Estimated by a model fitted to DFT

[ML-estimated HSE06] cubic GaP, manganese in place of one gallium atom next to tantalum substituting for gallium: binding energy for Mn_Ga(-1) + Ta_Ga(+2) → Mn_Ga–Ta_Ga(+1) = 0.84 eV
[ML-predicted HSE06] anatase TiO2, nearest-neighbor pair of silicon at a titanium site and a carbon atom occupying an oxygen site: binding energy (positive if they attract) (C_O(+4) + Si_Ti(0) → C_O–Si_Ti(+4)) = 1.32 eV
[ML-HSE06] 2H-WS2, Ag in place of one W atom next to Re replacing a W atom: binding energy of the 0 complex = 0.7 eV
[ML-predicted HSE06] zinc-blende GaAs, complex of F on the As sublattice and the Ga_As substitutional defect at nearest-neighbour separation: binding energy associated with F_As(+2) + Ga_As(-1) → F_As–Ga_As(+1) = 0.94 eV
[surrogate HSE06] monoclinic HfO2 in P21/c, nearest-neighbour pair of a single Li atom replacing Hf and the Cu_i defect: binding energy associated with Li_Hf(-3) + Cu_i(+2) → Li_Hf–Cu_i(-1) = 2.9 eV
[ML-HSE06] HfZrO4 in Pc, Ga substituting for Zr directly beside the Zn-on-Zr substitution, an ordered alloy: binding energy (attraction positive) for Ga_Zr(-3) + Zn_Zr(-2) → Ga_Zr–Zn_Zr(-5) = -0.43 eV
[ML-estimated HSE06] 4H-SiC in P63mc, In substituting for Si as a nearest neighbour of a single Cu atom replacing C: complex binding energy, Cu_C(+1) + In_Si(-1) → Cu_C–In_Si(0) = 1.19 eV
[ML-HSE06] diamond cubic Si in Fd-3m, Pd_Si-Se_Si pair: binding energy (positive if they attract) (Pd_Si(0) + Se_Si(+2) → Pd_Si–Se_Si(+2)) = 1.06 eV
[ML-predicted HSE06] zinc-blende AlAs, Sc at a site normally held by Al paired with a single Re atom replacing Al at nearest-neighbour distance: fixed-charge binding energy for Re_Al(+2) + Sc_Al(0) → Re_Al–Sc_Al(+2) = 0.08 eV
[ML-estimated HSE06] β-Ga2O3, Fe_Ga-Nb_Ga complex: binding energy (positive if they attract) (between neutral defects) = 0.37 eV
[ML-estimated HSE06] InGaZnO4 in P2/m, O_i interstitial beside aluminum substituting for indium, an ordered alloy: fixed-charge binding energy for Al_In(0) + O_i(+1) → Al_In–O_i(+1) = 0.55 eV
[ML-HSE06] sinoite (Si2N2O), Ga occupying one N site as a nearest neighbour of the Te-on-O substitution: binding energy associated with Ga_N(-2) + Te_O(0) → Ga_N–Te_O(-2) = 0.85 eV
[ML-predicted HSE06] θ-Al2O3, interstitial Ni atom with the Fe interstitial as its nearest neighbour: pair binding energy at total charge +4 = -1.62 eV
[ML-estimated HSE06] SiGe, ordered as zinc blende (the real alloy is random), Se substituting for Ge next to the N_Ge substitutional defect: binding energy (attraction positive) for N_Ge(-1) + Se_Ge(+1) → N_Ge–Se_Ge(0) = 1.04 eV
[estimated HSE06] 2H-AlN, tin substituting for aluminum next to interstitial chromium: association energy for Sn_Al(+1) + Cr_i(0) → Sn_Al–Cr_i(+1) = 0.49 eV
[estimated HSE06] wurtzite BeO, substitutional nitrogen on the oxygen sublattice next to a vacancy on the oxygen site: binding energy of the -3 complex = -0.86 eV
[estimated HSE06] diamond, Sb on the C site next to Si in place of one C atom: E_B (neutral) = -2.56 eV
[ML-estimated HSE06] zinc-blende GaSb, Ga-on-Sb substitution as a nearest neighbour of Mg substituting for Ga: binding energy of the pair in charge state -2 = -0.09 eV
[ML-predicted HSE06] α-quartz SiO2 in P3221, C_Si-N_i pair: complex binding energy, C_Si(0) + N_i(+1) → C_Si–N_i(+1) = 1.87 eV
[ML-estimated HSE06] wurtzite GaN, extra Li atom between lattice sites as a nearest neighbour of the Ti_Ga substitutional defect: binding energy (Fermi level at mid-gap) = -0.38 eV
[ML-HSE06] rock-salt MgO, extra Na atom between lattice sites directly beside the Hf_Mg substitutional defect: binding energy (attraction positive) for Hf_Mg(+1) + Na_i(+1) → Hf_Mg–Na_i(+2) = -0.35 eV
[estimated HSE06] beta-Si3N4 in P63/m, first-neighbour pair formed by substitutional Nb on the Si site and the Be_Si substitutional defect: complex binding energy with E_F at the valence band's top = 0.56 eV
[ML-estimated HSE06] α-quartz GeO2 in P3121, complex of Nb on the Ge site and a vacancy on the O site: binding energy associated with Nb_Ge(+1) + v_O(0) → Nb_Ge–v_O(+1) = -0.18 eV
[estimated HSE06] wurtzite ZnO in P63mc, F on O's site next to interstitial Cl: binding energy of the neutral pair = -0.47 eV
[estimated HSE06] germanium, substitutional Se on the Ge site paired with Te occupying one Ge site at nearest-neighbour distance: binding energy at E_F = mid-gap = -0.56 eV
[ML-estimated HSE06] bulk hexagonal BN, interstitial H next to interstitial Li: binding energy (positive if they attract) (Fermi level at mid-gap) = 1.51 eV
[estimated HSE06] rutile SnO2 in P42/mnm, Mo on Sn's site next to Zn on Sn's site: binding energy (positive if they attract) (between neutral defects) = 4.71 eV
[ML-HSE06] sphalerite ZnSe, substitutional N on the Se site directly beside F on the Se sublattice: association energy for F_Se(+1) + N_Se(-1) → F_Se–N_Se(0) = 0.53 eV
[ML-estimated HSE06] baddeleyite (ZrO2), nearest-neighbour pair of an extra Cu atom between lattice sites and the B_Zr substitutional defect: binding energy (positive if they attract) (between neutral defects) = 5.2 eV